# Properties predicted by machine learning for possibly hypothetical materials (not simulated directly)

Compound  Symmetry  Case  Functional  Remark  Result
amorphous S9Ge15Se76  -  -  ML-r²SCAN+rVV10  a learned potential made the glass  ΔEf -0.05 eV/atom
ordered In2Te0.5S2.5  #148  tellurium vacancy  ML-DD-RSH-CAM  further charges may be stable  (+/0) thermodynamic transition level above the valence band edge 1.14 eV
Ag2MgGeO4(010)  #31  -  ML-DFT-r2SCAN  -  γ_surf 0.57 J m-2
GaIn2N3  #36  -  ML-DFT-r2SCAN  -  ε_inf 7.27
amorphous HfSiO4 with a HfPb metal gate, with 7 interfacial O atoms per nm²  -  -  ML-DFT-r2SCAN  a learned potential made the glass  work per unit area to separate the interface without relaxation 2.14 J m-2
Hf5Ga3 on AlGaSb2(001)  -  -  ML-r²SCAN with HSE06 band edges  this method failed a lab check  n-type barrier height 0.50 eV
Sc12MgNi6  #204  -  ML-DFT-r2SCAN  -  electron-phonon resistivity at 300 K 181 micro-ohm cm
Cmc21 Gd3GaO6(110) on P3121 Te(10-10)  -  -  ML-r²SCAN+rVV10 with HSE06 band edges  4f levels left out  valence band discontinuity ΔEv (positive if higher in Gd3GaO6) -2.13 eV